Output of a DFT surrogate (not simulated directly).

With ML-r2SCAN+rVV10 with HSE06 band edges, we obtain for a R-3m Bi4Te3(10-14)/Cmcm TlI(001) stack, fit 2 a VBO (Bi4Te3 − TlI) of 1.4 eV. Calculations on Pt at infinite dilution in Ni with ML-r2SCAN yield a solution energy referenced to the solute's elemental chemical potential of -0.1 eV. With an ML model of a learned potential, we obtain for La0.51Si0.36Al0.13O1.08N0.4 glass a ρ_mass of 4.9 g cm⁻³. Calculations on Pm-3m TiIr3(100) on Cmc21 Rb2S3(110) with ML-r2SCAN+rVV10 with HSE06 band edges (remark: this method failed a lab check) yield an electron injection barrier of 1.9 eV.